Machine-learning estimates, not calculations

ZrB12(110) (Fm-3m) grown on TaSb2(001) (C2/m); surrogate r²SCAN+rVV10; interfacial work of separation: 3.52 J m⁻²
LaSb(100) (Fm-3m) grown on HfB2(10-11) (P6/mmm); surrogate r²SCAN+rVV10; interfacial work of separation: 2.12 J m⁻²
Gd2BiO2(103) (I4/mmm) grown on LiBr(110) (Fm-3m); surrogate r²SCAN+rVV10 (remark: this method failed a lab check: work of separation); interfacial work of separation: 0.57 J m⁻²
MgPSe3(0001) (R-3) grown on InSe(0001) (P63/mmc); surrogate r²SCAN+rVV10; interfacial work of separation: 0.21 J m⁻²
Nb4O5(100) (P42/nmc) grown on GaAs(110) (F-43m); surrogate r²SCAN+rVV10 (remark: this method failed a lab check: work of separation); interfacial work of separation: 2.03 J m⁻²
Ce(111)/BaWO4(001) stack; surrogate r²SCAN+rVV10 (remark: this method failed a lab check: a work of adhesion's change between two substrates); interfacial work of separation: 1.17 J m⁻²
Cu15Si4(110) (I-43d) grown on YPtSb(110) (F-43m); surrogate r²SCAN+rVV10 (remark: this method failed a lab check: work of separation); interfacial work of separation: 2.39 J m⁻²
SnSe(100) (Pnma) grown on TbNiSb(110) (F-43m); surrogate r²SCAN+rVV10; interfacial work of separation: 1 J m⁻²